ML-r2SCAN predicts that a (10$\bar{1}$2)-oriented BIr$_{2}$Pt$_{7}$Au$_{7}$ surface [P6$_{3}$/mmc] has a surface energy of 1.40 J/m².

ML-r2SCAN gives a (110)-oriented Hg$_{16}$Ca$_{7}$GeSb$_{16}$ surface [C2/m] a surface energy of 0.32 J/m².

ML-r2SCAN predicts that the (110) surface of Mg3TiGa20Cu4 [P-43m] has a surface energy of 0.79 J/m².

ML-r2SCAN predicts that a (10$\bar{1}$10) slab of lithium zinc scandium oxide LiZn$_{2}$ScO$_{4}$ [R$\bar{3}$m] has a surface energy of 0.96 J/m².

ML-PBEsol predicts that a (20$\bar{2}$5)-oriented W$_{2}$Zr$_{2}$HfB$_{4}$C$_{3}$ surface [P$\bar{6}$m2] has a surface energy of 3.14 J/m².

ML-r2SCAN gives a (0001)-oriented Ni$_{2}$SbTe surface [P$\bar{6}$m2] a surface energy of 0.69 J/m².

ML-r2SCAN gives the (110) surface of Y4PtGa [F-43m] a surface energy of 1.19 J/m².

ML-r2SCAN+rVV10 gives a (10$\bar{1}$0) slab of lanthanum aluminum telluride LaAl$_{3}$Te$_{6}$ [P$\bar{6}$2m] a surface energy of 0.39 J/m².

ML-r2SCAN gives a (100) slab of Sc$_{2}$Nb intermetallic [Cmcm] a surface energy of 1.32 J/m².

ML-r2SCAN gives the (100) surface of SrZr(AsO4)2 [C2/m] a surface energy of 0.75 J/m².

ML-r2SCAN predicts that a (100) slab of potassium calcium selenide KCaSe$_{3}$ [P2$_{1}$/c] has a surface energy of 0.25 J/m².

ML-r2SCAN gives a (110) slab of Hf$_{2}$ZrNb intermetallic [P4/mmm] a surface energy of 1.79 J/m².

ML-r2SCAN gives a (102) slab of strontium calcium nitride SrCa$_{2}$N$_{2}$ [Pnma] a surface energy of 0.84 J/m².

ML-r2SCAN predicts that the (10-11) surface of SrGa4O7 [P63/m] has a surface energy of 1.31 J/m².

ML-r2SCAN+rVV10 predicts that a (001) slab of barium nickel iridium silicide Ba$_{2}$NiIrSi$_{2}$ [P$\bar{4}$m2] has a surface energy of 0.27 J/m².

ML-r2SCAN gives a (001) slab of titanium copper germanide TiCu$_{3}$Ge [Cmcm] a surface energy of 1.58 J/m².